Predictions of a model fitted to DFT (not first-principles results):

[ML-r2SCAN meta-GGA] FePd [P4/mmm], (201) surface: WF = 4.40 eV
[ML-r2SCAN meta-GGA] Ag8In2Ga3 [P2/m], (11-1) surface: WF = 4.29 eV
[ML-r2SCAN meta-GGA] ZnAl3SiAs5 [R3m], (11-20) surface: WF = 4.93 eV
[ML-r2SCAN meta-GGA] BiNi2 [P63/mmc], (11-20) surface: WF = 4.21 eV
[ML-r2SCAN+rVV10] (131) AuBa6S5 surface [C2/m]: WF = 1.96 eV
[ML-r2SCAN+rVV10] CaTiO2 [I4/m], (112) surface: WF = 2.72 eV
[ML-r2SCAN meta-GGA] (112) Sc2GeH surface [I4/mcm]: WF = 3.07 eV
[ML-r2SCAN meta-GGA] (-121) Co12Th2Ca2As9 surface [P1]: WF = 3.90 eV
[ML-r2SCAN meta-GGA] (100) NiRu3 surface [Pm-3n]: WF = 4.76 eV
[ML-r2SCAN meta-GGA] LiZn13 [Fm-3c], (110) surface: WF = 4.24 eV
[ML-r2SCAN meta-GGA] (116) Pt4Fe4Ge surface [I4/mmm]: WF = 4.80 eV
[ML-r2SCAN meta-GGA] Cr2V4Se9 [C2/c], (001) surface: WF = 5.04 eV